Surrogate-model predictions for real and hypothetical materials.

At the ML-r²SCAN level, melt-quenched amorphous Cu–Si (76 at.% Cu and 24 at.% Si) (remark: a learned potential made the glass; the modulus is about 15% above a fully relaxed glass's) shows a tensile modulus of 105 GPa.
At the ML-r2SCAN+rVV10 level, Ni(001) on monoclinic tungsten trioxide-structured WO3(001) (remark: this method failed a lab check) shows a work of separation W_sep of 1.17 J/m².
At the ML-r²SCAN level, GePd4 in R-3m shows a ΔHf of -0.26 eV/atom.
According to ML-r²SCAN, Sn2Cu5Ge in Pbam has a ΔHf of 0.10 eV/atom.
According to ML-r2SCAN+rVV10 with HSE06 band edges, ZnS(110) (F-43m) contacted by Nb3Te4(11-20) (P6_3/m) (remark: this method failed a lab check) has an electron Schottky barrier of 1.37 eV.
At the ML-r2SCAN+U level, Li4Ni3Ti3O7(TeO6)(TeO3) in Cm shows a G of 59 GPa.
According to ML-HSE06, HfH2TeO6 in P1 has a predicted band gap of 4.31 eV.
According to ML-r2SCAN+U, CdNiF4 in Cmc2_1 has a predicted band gap of 3.50 eV.
At the ML-r²SCAN level, the (111) CsSm3F10 surface in Fm-3m (from the bulk band edges) (remark: 4f levels left out) shows an ionisation energy of 8.64 eV.
According to ML-r2SCAN+rVV10, amorphous Si84Cu16 oxynitride with 65% N (remark: a learned potential made the glass) has a tensile modulus of 178 GPa.
According to ML-r2SCAN with HSE06's shift, glassy Ge–Te–Se (33 at.% Ge, 58 at.% Te and 9 at.% Se) (remark: a learned potential made the glass; this method failed a lab check) has a predicted optical band gap (Tauc) of 0.56 eV.
According to ML-r²SCAN, neutral Vac_Ni in Hf3Zr3Ni6Ge4Sb3 in R-3m (Ni-rich) has an energy of formation of 0.98 eV.